Estimates from a network trained on simulations for real and hypothetical materials (not calculations):

[ML-r2SCAN+U] triclinic Ca10Y2Ni6O23 (P-1, triclinic), calculated at 300 K: isotopically pure lattice thermal conductivity = 3.13 W/m·K